| compound | functional | remark | ideal work of separation [J/m^2] |
|---|---|---|---|
| Pd(001)/MnP-structured NiSi(210) | ML-r2SCAN+rVV10 | this method failed a lab check | 4.12 |
| CuPd(110)/GeO2(101) (rutile type) | ML-r2SCAN+rVV10 | this method failed a lab check | 1.48 |
| Pb(001)/rhombohedral trifluoride-structured AlF3(10−10) | ML-r2SCAN+rVV10 | this method failed a lab check | 0.19 |
| Ni(111)/SiC(11−20) (4H type) | ML-r2SCAN+rVV10 | this method failed a lab check | 3.38 |
| Ga(010)/Al2O3(100) (β-gallia type) | ML-r2SCAN+rVV10 | this method failed a lab check | 0.29 |
| Ag(001)/fluorite-structured CoSi2(111) | ML-r2SCAN+rVV10 | this method failed a lab check | 2.38 |
| Pt(111)/Ca-terminated orthorhombic perovskite-structured CaZrO3(010) | ML-r2SCAN+rVV10 | this method failed a lab check | 1.33 |
| Al3Sc(111)/K2NiF4-structured Sr2TiO4(001) | ML-r2SCAN+rVV10 | this method failed a lab check | 1.12 |
| Zn(0001)/Ga2O3(01−12) (corundum type) | ML-r2SCAN+rVV10 | this method failed a lab check | 0.91 |
| CuAu(101)/rhombohedral perovskite-structured LaAlO3(10−14) | ML-r2SCAN+rVV10 | this method failed a lab check | 1.01 |
| Pt(001) on Pd2Si(11−21) (Fe2P structure) | ML-r2SCAN+rVV10 | this method failed a lab check | 4.00 |
| CoAl(110)/α-MoB-structured MoB(112) | ML-r2SCAN+rVV10 | this method failed a lab check | 4.03 |
| Os(0001)/ilmenite-structured MgTiO3(0001) | ML-r2SCAN+rVV10 | this method failed a lab check | 0.85 |
| Ir(111)/rock salt-structured ZrN(001) | ML-r2SCAN+rVV10 | this method failed a lab check | 3.91 |
| Os(0001)/Hf-terminated aluminium diboride-structured HfB2(0001) | ML-r2SCAN+rVV10 | this method failed a lab check | 5.93 |
| Zn(0001)/orthorhombic perovskite-structured NaTaO3(010) | ML-r2SCAN+rVV10 | this method failed a lab check | 0.52 |
| Mg(0001)/monazite-structured LaPO4(010) | ML-r2SCAN+rVV10 | this method failed a lab check | 0.48 |
| Cu(001)/fluorite-structured ThO2(110) | ML-r2SCAN+rVV10 | this method failed a lab check | 1.06 |
| V(110)/scheelite-structured SrMoO4(112) | ML-r2SCAN+rVV10 | this method failed a lab check | 2.26 |
| Au(111)/MnP-structured PtSi(111) | ML-r2SCAN+rVV10 | this method failed a lab check | 2.25 |
| Cr(110)/litharge-structured PbO(001) | ML-r2SCAN+rVV10 | this method failed a lab check | 0.95 |
| AgMg(110)/O-terminated delafossite-structured PtCoO2(0001) | ML-r2SCAN+rVV10 | this method failed a lab check | 3.27 |
| Ti(0001)/Al-terminated 211 MAX-structured V2AlC(0001) | ML-r2SCAN+rVV10 | this method failed a lab check | 4.05 |
| Ag(111)/Si-terminated W5Si3-structured W5Si3(110) | ML-r2SCAN+rVV10 | this method failed a lab check | 2.04 |
| Re(0001)/Sr-terminated orthorhombic perovskite-structured SrHfO3(101) | ML-r2SCAN+rVV10 | this method failed a lab check | 1.07 |
| Ta(110)/FeB-structured TiSi(110) | ML-r2SCAN+rVV10 | this method failed a lab check | 3.85 |
| Ba(110) on Zr-ended Zr2SnC(0001) (211 MAX structure) | ML-r2SCAN+rVV10 | this method failed a lab check | 1.77 |
| Ni(001) on Mo2C(101) (ζ-Fe2N structure) | ML-r2SCAN+rVV10 | this method failed a lab check | 4.32 |
| Pb(111)/α-MoB-structured MoB(112) | ML-r2SCAN+rVV10 | this method failed a lab check | 1.68 |
| Cd(0001)/Al-terminated 312 MAX-structured Ti3AlC2(0001) | ML-r2SCAN+rVV10 | this method failed a lab check | 1.42 |
| Li(110)/TiO2(100) (rutile type) | ML-r2SCAN+rVV10 | this method failed a lab check | 1.78 |
| Rh(111)/C-terminated tungsten carbide-structured MoC(0001) | ML-r2SCAN+rVV10 | this method failed a lab check | 6.02 |